Crystal; Space group; Theory; Result
Ga2Cr2O9; P-1, No. 2; ML-r2SCAN+U+rVV10; energy of formation -1.7 eV per atom
Sm3Pd7Ga4; R-3m, No. 166; ML-r²SCAN; bulk modulus 121 GPa